Estimated by a model fitted to DFT

Compound  Space group  Case  Method  Binding energy (positive if they attract) (between neutral defects) [eV]
4H-SiC  P63mc  nearest-neighbor pair of tellurium in place of one carbon atom and nitrogen at a carbon site  ML-estimated HSE06  0.52